Values estimated by a neural network for known or invented materials.

Formula & Symmetry & Case & Theory & Remark & Result \\
\hline
Al$_4$Ba$_3$O$_9$ & P$\bar{1}$, no. 2 & Mg$_\text{Al}$ center, in the growth regime where the defect forms most readily & ML-r²SCAN with HSE06 band edges & further charges may be stable & formation energy with Fermi level in mid gap 0.28 eV \\
F$_{20}$Ti$_3$V$_3$Zr & R$\bar{3}$, no. 148 & - & ML-DFT-r2SCAN & - & bulk modulus 24.8 GPa \\
GaAs/Ge$_{0.875}$Si$_{0.125}$ heterojunction, strained to In$_{0.25}$Al$_{0.75}$As (001) & - & - & ML-HSE06+SOC & this method failed a lab check & electron barrier from the first layer into the second -0.01 eV \\
amorphous SiO$_2$/HfO$_2$ gate stack with 50% Ca–50% Li oxide dipole layer & - & - & ML-DFT-r2SCAN & a learned potential made the glass; this method failed a lab check; the HfO2 is largely crystalline & threshold shift -0.865 V \\
CaB$_2$N$_2$H$_{10}$ homobilayer & - & - & ML-r²SCAN+rVV10 & this method failed a lab check & work of separation 0.277 J/m² \\
a-Sb-Zr-S-P (23 at.% Zr, 17 at.% S and 15 at.% P, balance Sb) & - & - & ML-r²SCAN with HSE06's shift & a learned potential made the glass; this method failed a lab check & estimated Tauc gap 0.97 eV \\
C$_2$H$_2$F$_5$N$_3$S & P2$_1$/c, no. 14 & - & ML-DFT-HSE06 & - & estimated band gap 5.98 eV \\
(107) Co$_2$La$_2$MnSb$_4$ surface & I4mm, no. 107 & - & ML-r²SCAN+rVV10 & - & work function 3.91 eV \\
NbO$_6$SbTi & P1, no. 1 & - & ML-DFT-r2SCAN & - & shear modulus 57 GPa \\
(110) Ba$_4$C$_9$Y$_2$ surface & C2/m, no. 12 & - & an ML model of the study of adsorption in HSE06+D4 (starting from r²SCAN's structures) & - & adsorption energy of S by HSE06+D4 -2.35 eV \\
CrLiMo$_2$O$_8$ & P$\bar{1}$, no. 2 & at 300 kelvin & ML-r²SCAN+U & - & isotopically pure lattice thermal conductivity 1.84 W/(m K) \\
SrHf$_{0.75}$Zr$_{0.25}$O$_3$/PbTi$_{0.5}$Hf$_{0.5}$O$_3$ heterojunction, strained to AgNbO$_3$ (001) & - & - & an ML model of a dielectric-dependent hybrid+SOC & this method failed a lab check & hole barrier from the first layer into the second -1.39 eV \\
Ca$_4$Cd$_9$Ge$_{12}$S$_{48}$Si$_4$Zn$_3$ & Pccm, no. 49 & - & ML-DFT-r2SCAN & - & hole mass 3.4 m_e \\
monolayer Bi2Te3 on Ag(100) & - & - & ML-r²SCAN+rVV10 & - & unrelaxed work of separation 0.82 J/m² \\
bilayer RhBr3 & - & - & ML-r²SCAN+rVV10 & this method failed a lab check & work of separation 0.227 J/m² \\
PbZrO3 & R3m & - & ML-r²SCAN+rVV10 & - & mean electron effective mass 0.40 electron masses \\
LiB13C2 & Imma & P on C's site & ML-DFT-HSE06 & further charges may be stable & transition level above valence band (+1/0) 1.34 eV \\
Bi$_2$Se$_2$O homobilayer & - & - & ML-r²SCAN+rVV10 & this method failed a lab check & work of separation 0.317 J/m² \\
Pd$_8$RhZn$_2$ & P$\bar{1}$, no. 2 & - & ML-DFT-r2SCAN & - & estimated band gap 0.00 eV \\
(001) Ni$_4$PdV$_5$ surface & P4/mmm, no. 123 & - & ML-DFT-r2SCAN & - & work function 4.58 eV \\
Br$_3$IK$_4$ & Cmmm, no. 65 & - & ML-r²SCAN+rVV10 & - & hole mass 2.80 m_e \\
Co$_2$HfZn & P$\bar{3}$m1, no. 164 & - & ML-DFT-r2SCAN & - & estimated band gap 0.00 eV \\
(201) CoGeO$_4$Zn surface & Pnma, no. 62 & - & ML-r²SCAN+U+rVV10 & - & ionization potential 6.03 eV \\
O$_9$Rb$_6$V$_2$ & R3m, no. 160 & - & ML-DFT-r2SCAN & - & hole mass 19.3 m_e \\